We used a machine-learned model to estimate what the named method would give for every value below; these are not calculations or measurements. Some random noise has been added.

The ML-estimated r2SCAN segregation energy per dopant atom for an extra Ni atom between lattice sites at the interface of Pt2Si (ThH2 type) on SiGe(110) (remark: an idealized interface) is about -1.7 eV.
Using ML-estimated r2SCAN, we find that the segregation energy (best interface site versus semiconductor bulk, negative values favour pile-up) for an extra Li atom between lattice sites at the interface of Ir2Si on SiGe(001) (remark: an idealized interface) is -0.6 eV.
Estimated minimum segregation energy (interface minus semiconductor interior, at the most favourable site) for one Nb atom in an interstitial position placed at the Pb (fcc)-on-SiGe(001) interface (remark: an idealized interface) (ML-estimated r2SCAN): about -0.86 eV.
This section concerns Se occupying one Si site in the interfacial region of Pt3In (relaxed from COD 9009698)/Si(110) (remark: an idealized interface), whose segregation energy (dopant energy at the best interface site minus that inside the semiconductor) in ML-estimated r2SCAN is -2.2 eV.
The ML-estimated r2SCAN bulk-to-interface segregation energy for Ru at an interstitial site where VSi2 meets Ge(110) (remark: an idealized interface) is -3.2 eV.
The entry for In at a site normally held by Si at the plane of contact between Hf and SiGe(001) (remark: an idealized interface) records the ML-estimated r2SCAN segregation energy (best interface site versus semiconductor bulk, negative values favour pile-up) as -1.1 eV.
Modelling substitutional Ga in the interfacial region of W (bcc)/Si(001) (remark: an idealized interface) with ML-estimated r2SCAN, one finds that the best-site segregation energy (interface minus semiconductor interior) is -0.65 eV.
